Estimated by a model fitted to DFT

Task: estimate the ML-predicted r2SCAN+rVV10 result for a MnIr (112)/YOF (0001) junction (remark: this method failed a lab check: work of separation).
Answer: work of separation 0.63 J/m^2

Q: What does ML-predicted r2SCAN+rVV10 give for a NdSe (100)/Ni3Sn4 (100) junction?
A: The work of separation is 2.01 J/m^2.

Q: What does ML-predicted r2SCAN+rVV10 give for a Ni2Si (100)/Ar (110) junction (remark: this method failed a lab check: work of separation)?
A: The work of separation is 0.22 J/m^2.

Q: What does ML-predicted r2SCAN+rVV10 give for a SrCl2 (111)/NbFeSb (110) junction?
A: The work of separation is 0.56 J/m^2.

Task: estimate the ML-predicted r2SCAN+rVV10 result for a HoMg (100)/TmIn3 (110) junction.
Answer: work of separation 2.28 J/m^2

Q: What does ML-predicted r2SCAN+rVV10 give for I-4 BPO4(100) on Pnnm CaBr2(010)?
A: The work of separation is 0.68 J/m^2.

Q: What does ML-predicted r2SCAN+rVV10 give for Ni (001) deposited on anti-rutile-type Ti2N (111) (remark: this method has passed no lab check, and failed one on pairs that react)?
A: The work of separation is 3.95 J/m^2.

Task: estimate the ML-predicted r2SCAN+rVV10 result for Fddd Ag2SeO4(111) on R-3m MgCN2(01-12).
Answer: work of separation 0.66 J/m^2

Task: estimate the ML-predicted r2SCAN+rVV10 result for Pm-3m Cu3Au(100) on Pnma YF3(010) (remark: this method failed a lab check: work of separation).
Answer: work of separation 0.44 J/m^2

Q: What does ML-predicted r2SCAN+rVV10 give for a MgAu (110)/ZrW2 (100) junction?
A: The work of separation is 3.43 J/m^2.

Task: estimate the ML-predicted r2SCAN+rVV10 result for Pm-3n W(100) on Pm-3m TmTl(110).
Answer: work of separation 3.25 J/m^2

Q: What does ML-predicted r2SCAN+rVV10 give for a FeNi (001)/GeAsSe (001) junction (remark: this method failed a lab check: work of separation)?
A: The work of separation is 1.64 J/m^2.